Cs2CeAcS4 in P2/m
functional: ML-r2SCAN+rVV10
mean linear CTE at room temperature: 14 ppm/K

V12ReGe3 in Pmmm
functional: ML-r2SCAN, quasi-harmonic to first order
average linear CTE at room temperature (r2SCAN): 8 ppm/K

Ag2Mn3O8 in P4_2
functional: ML-r2SCAN, quasi-harmonic to first order
average linear CTE at room temperature (r2SCAN): 7 ppm/K

In2Rh in Fm-3m
functional: ML-r2SCAN meta-GGA
mean linear CTE at room temperature: 12 ppm/K